Machine-learning estimates, not calculations

## diamond cubic Si, (Al(Si)–I(Si)) defect complex
ML-estimated DFT-HSE06 results
remark: shallow levels aren't counted
double donor level (2+/+) above E_v: 0.71 eV